A fitted model's guesses for possibly hypothetical materials

With ML-r2SCAN+rVV10 and PBEsol+U, we obtain for AuSbSe (No. 15) a static dielectric constant of 34.0. Calculations on a Ni2P/F-terminated diamond(001) Schottky contact with ML-r2SCAN meta-GGA yield an interface energy E_int of -2.83 J m⁻².